Values estimated by a neural network for real and hypothetical materials:

We ran ML-r²SCAN+rVV10 on BaTeCl₆ [#166] and found that its energy separation to the next conduction band is 0.19 eV.

When AuIn₆CoO₁₂ [#2] is calculated with ML-r²SCAN+U, the energy span of the magnon dispersion is 2.28 meV.

We ran ML-r²SCAN+rVV10 on Bi3AlSe6 [R3m] and found that its phonon free energy Fph(200 K) is -12.8 meV/atom.

When CoMn₂TeO₆ [#14] is calculated with ML-r²SCAN+U, the bandgap calculated with spin–orbit coupling (SOC) is 2.06 eV.